{"compound": "orthorhombic YF3 (010) covered by cubic CdF2 (110)", "method": "ML-r2SCAN+rVV10", "remark": "this method failed a lab check", "ideal work of separation (W_sep) [J/m2]": 0.86}
{"compound": "Aea2 Si2CN4(100) on Pca21 Bi2MoO6(110)", "method": "ML-r2SCAN+rVV10", "remark": "this method failed a lab check", "ideal work of separation (W_sep) [J/m2]": 1.27}
{"compound": "I4/mcm Pt3Ge(101) on Pm-3m ScRh3(100), fit 3", "method": "ML-r2SCAN+rVV10", "remark": "this method failed a lab check", "ideal work of separation (W_sep) [J/m2]": 4.35}
{"compound": "orthorhombic ZrTe5 (021) covered by face-centered cubic Ag (110)", "method": "ML-r2SCAN+rVV10", "remark": "this method failed a lab check", "ideal work of separation (W_sep) [J/m2]": 0.92}